Crystal, Symmetry, Functional, Result
In₃Ta₃Ga₂, Immm, ML-DFT (r2SCAN), CIELAB lightness 78.3
Bi₄Pd₅Zr₄, R3m, ML-DFT (r2SCAN), imaginary part of the interband dielectric function at 1.5 eV 17.4
K4U2TiI5Cl10, P-3m1, ML-hybrid DFT (HSE06), estimated direct band gap 2.35 eV
BiCu₂Cs₄As, Amm2, ML-DFT (r2SCAN), zone-center wavenumber ν_LO of the highest longitudinal mode 243 cm⁻¹